Predictions of a model fitted to DFT for known or invented materials (not first-principles results).

[ML-r2SCAN+rVV10] TlLu6Te8 (Fm-3m): bulk modulus = 54 GPa